Approximate values from a learned model for real and hypothetical materials (not simulated directly)

ML-r²SCAN predicts that Ga3ScLu2B8O10 (space group P2_1) has a hole mass of 0.82 mₑ.
ML-r²SCAN predicts that Zn4Ni15Co (space group P4/mmm) has a formation energy per atom of -0.09 eV atom⁻¹.
an ML model of the study of a defect (r2SCAN, against HSE06's band edges) predicts that a H_i center in AlInCu2Se4 (space group I-4) (remark: further charges may be stable) has an E_form (mid-gap Fermi level, growth conditions favoring the defect) of 1.73 eV.
ML-r²SCAN predicts that Os3Bi6Co2Ca16C11 (space group P-43m) has a predicted electronic band gap of 0.00 eV.